Estimates, from a fitted model

# ML-estimated thermal conductivity [W/(m K)]; ML-estimated Debye temperature Θ_D [K]; ML-estimated melting point [K]
V4GeTe4, 1.91 228 1436
PCu, 18.0 346 976
Nb5Tl3Se14, 0.80 171 1230
MnMg(GeO3)2, 4.71 498 1542
RbAg5Te3, 0.193 136 1039
SmNaSi3O8, 1.63 479 1589
GdKS2O8 [C2/c, no. 15], 2.73 367 1107
PdK2Si2S6, 1.42 218 951
La7Ir2.9Rh0.1 [P63mc, no. 186], 0.75 162 1245